Estimated by a model fitted to DFT

According to ML-predicted HSE06, a single Cu interstitial adjacent to one Li atom in an interstitial position in germanium has a binding energy (positive if they attract) (Cu_i(+1) + Li_i(+1) + 2 e⁻ → Cu_i–Li_i(0)) of 0.08 eV.
At the ML-predicted HSE06 level, F on O's site next to Si on Zn's site in B4 ZnO shows a binding energy (positive if they attract) (F_O(+1) + Si_Zn(+2) → F_O–Si_Zn(+3)) of -1.35 eV.
At the estimated HSE06 level, a complex of one Al atom in place of a host Ga atom and C at an interstitial site at nearest-neighbour separation in hexagonal GaN shows a fixed-charge binding energy for Al_Ga(0) + C_i(+2) → Al_Ga–C_i(+2) of 0.16 eV.
At the estimated HSE06 level, a Be_i interstitial beside Se in place of one N atom in BN (F-43m) shows a neutral-state association energy of 0.76 eV.
According to surrogate HSE06, the Ag_Al-La_Al pair in α-Al2O3 (R-3c) has a binding energy, neutral complex from neutral partners of 0.9 eV.
According to surrogate HSE06 hybrid DFT, potassium at an interstitial site adjacent to vanadium at an interstitial site in alpha-quartz SiO2 (P3221) has a pairing energy (energy cost of separating the pair) for neutral defects of 2.76 eV.
According to ML-predicted HSE06, the As_O-Cr_i complex in bixbyite In2O3 (Ia-3) has a binding energy (positive if they attract) (As_O(+1) + Cr_i(+2) → As_O–Cr_i(+3)) of 0.27 eV.
According to estimated HSE06, an O vacancy beside Ga in place of one Hf atom in HfSiO4 (I41/amd) has a binding energy (positive if they attract) (Ga_Hf(0) + v_O(+2) → Ga_Hf–v_O(+2)) of 1.05 eV.
At the ML-predicted HSE06 level, the Au_C-P_C complex in diamond shows a pair binding energy for a Fermi level at the conduction band's bottom of 3.32 eV.
According to ML-HSE06, the F-on-C substitution and one Fe atom in an interstitial position on neighbouring sites in 4H-SiC has a neutral-state association energy of 1.96 eV.
According to ML-predicted HSE06, F occupying one As site immediately neighbouring Zn substituting for Ga in zinc-blende GaAs (F-43m) has a stabilization energy of the pair in F_As(+2) + Zn_Ga(-1) → F_As–Zn_Ga(+1) of 1.11 eV.
At the ML-HSE06 level, the N_O-N_i pair in HfO2 (Pca21) shows a binding energy associated with N_O(0) + N_i(+1) → N_O–N_i(+1) of 1.75 eV.
According to ML-predicted HSE06, the Cu_Sn substitutional defect in the first coordination shell of one N atom in an interstitial position in rutile SnO2 (P42/mnm) has a neutral complex dissociation energy of 4.15 eV.
At the ML-estimated HSE06 level, a nearest-neighbor pair of an Al interstitial and a N vacancy in wurtzite AlN shows a binding energy for E_F pinned at mid-gap of 1.18 eV.
At the ML-predicted HSE06 level, F at an O site beside C on the O site in litharge-type SnO shows an association energy for C_O(0) + F_O(+1) → C_O–F_O(+1) of 0.11 eV.
At the ML-estimated HSE06 level, Na on Zr's site next to Y on Zr's site in monoclinic ZrO2 shows a binding energy evaluated at mid-gap of -0.46 eV.